Estimated by a model fitted to DFT

Within ML-DFT-HSE06, the F–C complex (FSi–CSi) in diamond cubic Si (Fd-3m) is found to have a binding energy (positive if they attract) (C_Si(0) + F_Si(-1) → C_Si–F_Si(-1)) of 1.2 eV.

The In–Ga complex (InY–GaY) in cubic Y2O3 was studied in surrogate DFT-HSE06, where its binding energy (positive if they attract) (Ga_Y(-2) + In_Y(-1) → Ga_Y–In_Y(-3)) equals -0.07 eV.

Within surrogate DFT-HSE06, the Cu–vacancy complex (Cu(i)–Vac(Hf)) in ferroelectric orthorhombic HfO2 is found to have a binding energy (positive if they attract) (Fermi level at the conduction band's bottom) of 0.45 eV.

The La–F complex (LaZn–FO) in wurtzite ZnO (P63mc) was studied in estimated DFT-HSE06, where its binding energy (positive if they attract) (between neutral defects) equals -0.38 eV.

Within ML-predicted DFT-HSE06, the Sr–Si complex (SrHf–SiZr) in ordered Hf0.5Zr0.5O2 (Pc) (ordered arrangement of the alloy atoms) is found to have a binding energy (positive if they attract) (between neutral defects) of 1.54 eV.

The Al–Al complex (AlIn–AlIn) in ZnGaInO4 (P2/m) (ordered arrangement of the alloy atoms) was studied in surrogate DFT-HSE06, where its binding energy (positive if they attract) (Al_In(0) + Al_In(0) → Al_In–Al_In(0)) equals -0.11 eV.

The F–Be complex (F(i)–Be(i)) in zinc-blende GaAs (F-43m) was studied in estimated DFT-HSE06, where its binding energy (positive if they attract) (Fermi level at the conduction band's bottom) equals 0.47 eV.

Within ML-DFT-HSE06, the Ti–C complex (TiW–CW) in 2H-WSe2 is found to have a binding energy (positive if they attract) (C_W(0) + Ti_W(-1) → C_W–Ti_W(-1)) of 0.45 eV.